Estimated by a model fitted to DFT

According to ML-r2SCAN+rVV10, a KErTe₂(101̄1)/KCl(100) stack has a separation work of 0.24 J/m2.
At the ML-r2SCAN+rVV10 level, a Ti₂AlN(0001)/ZnGa₂S₄(100) stack (remark: this method failed a lab check: work of separation) shows a separation work of 2.68 J/m2.
According to ML-r2SCAN+rVV10, a Ti₂N(110)/LaZn(100) stack has a separation work of 2.91 J/m2.
According to ML-r2SCAN+rVV10, a rhombohedral Al₂O₃(0001)/Mg₂Sn(111) stack has a separation work of 2.12 J/m2.
At the ML-r2SCAN+rVV10 level, Ta(110) on CaCO3(10−14) (calcite structure) (remark: this method failed a lab check: a work of adhesion's change between two substrates) shows an ideal work of separation (W_sep) of 1 J/m2.
According to ML-r2SCAN+rVV10, a BaPd(010)/TiRe(110) stack has a separation work of 1.98 J/m2.
According to ML-r2SCAN+rVV10, a Zr₂InN(101̄0)/RbNdO₂(0001) stack (remark: this method failed a lab check: work of separation) has a separation work of 0.43 J/m2.
According to ML-r2SCAN+rVV10, a Mn₂Au(103)/Pd₇Se₄(110) stack has a separation work of 2.48 J/m2.
At the ML-r2SCAN+rVV10 level, a NiB(110)/ZrTe₂(0001) stack shows a separation work of 1.08 J/m2.
According to ML-r2SCAN+rVV10, I4/mmm NbPd3(112) on Fm-3m Ni(111) has a separation work of 4.19 J/m2.
According to ML-r2SCAN+rVV10, the RuAl(110)–SiC(101̄0) (4H structure) interface (remark: this method failed its lab check) has an ideal work of separation (W_sep) of 3.3 J/m2.
According to ML-r2SCAN+rVV10, a Mg(101̄0)/TaSi₂(0001) stack has a separation work of 2.08 J/m2.